Estimated by a model fitted to DFT

crystal	method	remark	ideal work of separation (W_sep) [J/m²]
F-43m AlAs(100) on I-4 ZnIn2Te4(100)	estimated r2SCAN+rVV10	-	1.85
P-3m1 Sb2Te(0001) on I4/mmm MoSi2(001)	estimated r2SCAN+rVV10	-	0.99
orthorhombic Pd3Te2(010) grown on tetragonal zirconia(100)	estimated r2SCAN+rVV10	this method failed a lab check: work of separation	0.85
cubic TmMg(100) grown on hexagonal Ta5N6(0001)	estimated r2SCAN+rVV10	-	3.22
cubic iridium(111) grown on hexagonal Pt2Ge(10-10)	estimated r2SCAN+rVV10	-	3.75
cubic germanium(100) grown on tetragonal copper tungsten sulfide (001)	estimated r2SCAN+rVV10	-	0.44
tetragonal BaNb4O6(001) grown on cubic titanium carbide (100)	estimated r2SCAN+rVV10	-	2.81
Im-3m Cr(111) on I4/mmm NbPd3(101)	estimated r2SCAN+rVV10	-	4.8
hexagonal Pm(0001) grown on rhombohedral molybdenum disulfide (0001)	estimated r2SCAN+rVV10	this method failed a lab check: work of separation	1.66
Pm-3m ErMg(110) on Fd-3m LiZn(110)	estimated r2SCAN+rVV10	-	1.92
tetragonal VNi3(001) grown on hexagonal titanium(10-10)	estimated r2SCAN+rVV10	-	5.34
Pnma LaAsTe(001) on P63/m Si3N4(10-10)	estimated r2SCAN+rVV10	-	2.11